compound  symmetry  theory  predicted band gap [eV]
SrCuSeF  Amm2, no. 38  ML-r2SCAN meta-GGA  1.57
Y3SnSe2  P-3m1, no. 164  ML-r2SCAN meta-GGA  0.00
ZrNbAg2  P4/mmm, no. 123  ML-r2SCAN meta-GGA  0.00
Ru5Rh3  Pmm2, no. 25  ML-r2SCAN meta-GGA  0.00
YGdCu2O4  P-3m1  ML-r2SCAN meta-GGA  2.84
MgRu2O5  Pnma  ML-r2SCAN meta-GGA  0.04
Ca24HgHf5O34(O2)  P1  ML-r2SCAN0  3.48
Ti2SnSb3  P-4m2, no. 115  ML-r2SCAN+rVV10  0.00
Hf2Ta2Ti4Mo2Pt  Pmma, no. 51  ML-r2SCAN meta-GGA  0.00
TaNb6Ir  Cmmm  ML-r2SCAN meta-GGA  0.00
Mg7ZnB16Te4Se28  P63, no. 173  ML-r2SCAN+rVV10  2.24
LiCrTe2  Pc, no. 7  ML-r2SCAN meta-GGA  0.24
Ga2Mn3HSe6  P-3c1  ML-r2SCAN meta-GGA  0.12
Nb3P4  C2, no. 5  ML-r2SCAN+rVV10  0.00
MoPtRh6  P4/mmm, no. 123  ML-r2SCAN meta-GGA  0.00
BaCaPd  P21/c, no. 14  ML-r2SCAN meta-GGA  0.00